Formula  Space group  Method  Imaginary part of the interband dielectric function at 5 eV
Ca2TiFe2Ge6B4  Pmmn  ML-r2SCAN  11.2
tetragonal MgScGaAgPt  P4mm  ML-r2SCAN  7.49
orthorhombic Rh2C  Pnma  ML-r2SCAN  10.4
hexagonal LaSrPd4In2  P-6m2  ML-r2SCAN  5.19
tetragonal La9B5O5  P4/n  ML-r2SCAN+rVV10  4.77
Li5Cu4Pt  P4/mmm  ML-r2SCAN  3.30
hexagonal Nb4C3S  P63/mmc  ML-r2SCAN  10.3
orthorhombic MgYSi3  Cmcm  ML-r2SCAN  8.8
cubic CrCoGe  F-43m  ML-r2SCAN  8.7
orthorhombic AuTe2Br  Pmma  ML-r2SCAN+rVV10  5.88
tetragonal Ba2MgAu4Ge3  P-4m2  ML-r2SCAN  6.26
cubic ScRhCuSn  F-43m  ML-r2SCAN  11.7